Q: What does ML-r2SCAN meta-GGA give for CoGe2S4 (C2)?
A: The estimated band gap is 0.83 eV.

Q: What does ML-r2SCAN meta-GGA give for Ni4Al2SnSi (P1)?
A: The estimated band gap is 0.00 eV.

Q: What does ML-r2SCAN meta-GGA give for BiCoLa4Sn (Cmcm)?
A: The estimated band gap is 0.00 eV.

Task: estimate the ML-r2SCAN meta-GGA result for Bi3Co3Mn3Np6Te8 (R3m).
Answer: estimated band gap 0.00 eV

Q: What does ML-r2SCAN meta-GGA give for Pd9PtSn2 (P4/mmm)?
A: The estimated band gap is 0.00 eV.

Task: estimate the ML-r²SCANh result for CuNSeS (I212121).
Answer: estimated band gap 1.34 eV

Q: What does ML-r²SCAN+rVV10 give for GeW2S6 (C2/m)?
A: The estimated band gap is 0.00 eV.

Q: What does ML-r2SCAN meta-GGA give for F3NaO5PbTa2 (P21/c)?
A: The estimated band gap is 4.08 eV.

Task: estimate the ML-r²SCAN+rVV10 result for Ba4O6Pt (R-3c).
Answer: estimated band gap 2.29 eV

Task: estimate the ML-r²SCAN+rVV10 result for Ba2CuNa3Se4 (R3m).
Answer: estimated band gap 1.63 eV

Task: estimate the ML-r²SCAN+U result for CdO16Sr3Tl8 (P-4m2).
Answer: estimated band gap 0.32 eV

Task: estimate the ML-r²SCAN+rVV10 result for Pu2Rb2S6Zr (C2/m).
Answer: estimated band gap 0.64 eV

Task: estimate the ML-r2SCAN meta-GGA result for La2N2Nb (C2/m).
Answer: estimated band gap 0.00 eV

Q: What does ML-r²SCAN+rVV10 give for Cl2Se2Zr (C2/m)?
A: The estimated band gap is 1.13 eV.

Q: What does ML-r²SCAN+rVV10 give for Ca2F12Mg3O4SSr2 (P-4m2)?
A: The estimated band gap is 6.59 eV.

Q: What does ML-r2SCAN meta-GGA give for CdGd12Hg2Rh3 (P4/mmm)?
A: The estimated band gap is 0.00 eV.